Estimated by a model fitted to DFT

SnO₂(110)/TlBiTe₂(0001) junction; ML-estimated r2SCAN+rVV10; work of separation 0.59 J/m²